The following values are all machine-learning estimates of the named functional's results, rather than calculations or measurements. Some random noise has been added.

Question: For the Te(Ge)-Al(Ge) complex in diamond-cubic Ge, what is the binding energy (positive if they attract) (between neutral defects) in ML-estimated HSE06? Answer: 1.77 eV.
Based on ML-estimated HSE06, the E_b (energy cost of separating the pair) for neutral defects for the (O_Ge + Li_Si) complex in zinc-blende SiGe (modeled as an ordered alloy) is estimated at 2.5 eV.
Evaluating the minimum segregation energy (interface minus semiconductor interior, at the most favourable site) for zinc on a host lattice site at the Pd/Si (110) interface (remark: an idealized interface) with ML-estimated r2SCAN gives -1.97 eV.
Applied to Ta (110) on rock salt-type HfC (001) with 1/3 ML of phosphorus where the two meet (remark: this method has passed no lab check, and failed one on pairs that react), ML-estimated r²SCAN+rVV10 gives the relaxed interfacial work of separation as about 2.2 J/m².
If ML-estimated HSE06 is used for a Fe–C defect pair (Fe_Si–C_i) in diamond cubic Si (Fd-3m, no. 227), the resulting binding energy (positive if they attract) (between neutral defects) is 1.6 eV.
In the ML-estimated r²SCAN+rVV10 description of an interface holding carbon at 0.14 monolayer coverage between TiN (001) and fluorite-type ThO2 (111) (remark: this method failed a lab check: a work of adhesion's change between two substrates), the work of adhesion (energy per area to part the interface into relaxed surfaces, leaving the impurity where the energy is lower) is 0.7 J/m².
According to ML-estimated HSE06, the interstitial-to-cluster binding energy for an interstitial platinum atom attached to a vacant site bordered by four B in substitutional positions in α-Ge (remark: all defects neutral) equals 3.9 eV.
ML-estimated r2SCAN | Cd (0001) deposited over fluorine at 12.9 atoms per nm² on B-terminated aluminium diboride-type AlB2 (0001) (remark: not checked against measurements) | work of separation after relaxation | 0.3 J/m²
For the association energy for neutral defects (positive means attraction) for the complex formed by a P-on-Al substitution and a B-on-Al substitution (PAl–BAl) in corundum (aluminum(III) oxide), the ML-estimated HSE06 value is 2.34 eV.
Within ML-estimated r2SCAN, the segregation energy for an interface between Nb and SiGe (110) containing a single phosphorus atom replacing Si (remark: an idealized interface) comes to about -1.15 eV.
The ML-estimated HSE06 data give the sequential binding energy (energy with which the preformed neutral cluster holds one further neutral interstitial) for the vacancy-centred MgV cluster in diamond cubic Si (Fd-3m) with one zirconium atom in an interstitial position attached as about 2.97 eV.
